Properties predicted by machine learning for materials that may not exist (not simulated directly).

Formula	Space group	Functional	Shear modulus G [GPa]
cubic Ir6ZnSb	Fm-3m	ML-DFT (r2SCAN)	121
rhombohedral MgTi3V9O16	R-3m	ML-r²SCAN+U	77
Ta3InSeO10	Pnma	ML-DFT (r2SCAN)	67
V2GeO4	Imma	ML-DFT (r2SCAN)	74
Ba2Sc2Cu2Si	Fmmm	ML-r²SCAN+rVV10	16
monoclinic CsTbP4O12	P2_1	ML-r²SCAN+rVV10	35
monoclinic Y6Hf2GeAs6P	Pm	ML-r²SCAN+rVV10	64
orthorhombic FeAu2Pt6	Fmmm	ML-DFT (r2SCAN)	56